Properties predicted by machine learning for known or invented materials

ML-HSE06 run on Na₂SeTe₂Zr (#12) finished: estimated bandgap = 1.39 eV
ML-evGW0 run on AsInSeZn (#2) finished: estimated bandgap = 1.31 eV